# Approximate values from a learned model

Fm-3m TiN(100) on P-4m2 HgCdTe2(100) [zincblende (110)] by ML-r²SCAN+rVV10 -> interface dipole barrier -1.6 eV
P4/nmm SmSF(001) on R3m InSe(0001) by ML-r²SCAN+rVV10 -> interface dipole barrier 0.1 eV
NaInS₂ (101̄1)/tetragonal ZrO₂ (001), fit 2 by ML-r²SCAN+rVV10 -> interface dipole barrier -0.8 eV
Ho₂O₃ (110)/Cu₂GeSe₃ (010) by ML-r²SCAN+rVV10 -> interface dipole barrier -2.1 eV